All values below are estimates from a machine-learned model of what the named method would give, not calculations or measurements. Some random noise has been added.

Estimated defect-pair binding energy for La substituting for Sn with an extra Pd atom between lattice sites as its nearest neighbour in litharge-type SnO (remark: all defects neutral) (ML-predicted HSE06): 0.6 eV.
Based on ML-predicted HSE06, the neutral complex binding energy for an extra Mn atom between lattice sites and S at an interstitial site in adjacent positions in the SiGe lattice is estimated at 0.9 eV.
For CuZn(110) on CuAl2-type Ni2B(101) with 6.3 atoms of S per square nanometre between them (remark: this method has passed no lab check, and failed one on pairs that react), ML-predicted r2SCAN+rVV10 gives the work of separation (relaxed, with the impurity staying on whichever surface gives the lower energy) as about 1.2 J/m2.
[ML-predicted HSE06] The complex binding energy (sum of the two neutral formation energies minus that of the neutral pair) for germanium containing Mg substituting for Ge and the Ni-on-Ge substitution as nearest neighbours is 0.9 eV.
The ML-predicted HSE06 value of the neutral-state binding energy for substitutional Sn on the Ga site and the Ag_Ga substitutional defect side by side in GaN is about 2.5 eV.
Entry for the VSi2/Si(110) interface with B on the Si sublattice (remark: an idealized interface): ML-predicted r2SCAN dopant segregation energy = about -0.7 eV.
The value we adopt for the ML-predicted r2SCAN work of separation (relaxed, with the impurity staying on whichever surface gives the lower energy) of a film of Os(0001) on rutile-type GeO2(110) with 7.0 atoms of B per square nanometre at the interface (remark: not checked against measurements) is 1.33 J/m².
In ML-predicted HSE06, the binding energy (cost of moving the two defects far apart, all species neutral) associated with the W_Zn substitutional defect immediately neighbouring one Na atom in place of a host Zn atom in ZnTe is 2.01 eV.
If you need the defect binding energy (pair and separate parts all uncharged, positive means bound) for a complex of the Te_O substitutional defect and Ca occupying one Zn site at nearest-neighbour separation in ZnO (P63mc), ML-predicted HSE06 gives -0.1 eV.
Property: relaxed adhesion energy (work per area to split the interface, minimized over which surface keeps the impurity); system: Nb(110)/zircon-type HfSiO4(101) with an amount of B equivalent to 0.95 ML between film and substrate (remark: not checked against measurements); ML-predicted r2SCAN value: 1.0 J/m2.
For the Cu-on-Ge substitution in the first coordination shell of substitutional Mg on the Ge site in SiGe, ordered as zinc blende (the real alloy is random), the ML-predicted HSE06 association energy (energy released on pairing, with all species neutral) is about 0.98 eV.
